Surrogate-model predictions

## hexagonal SrAgP(10$\bar{1}$0) with a cubic NbO(100) overlayer
ML-estimated r2SCAN+rVV10 results
remark: this method failed a lab check: work of separation
work of separation: 1.44 J m⁻²

## tetragonal ZrSiSe(001) with an orthorhombic Ni$_2$Si(001) overlayer
ML-estimated r2SCAN+rVV10 results
work of separation: 1.15 J m⁻²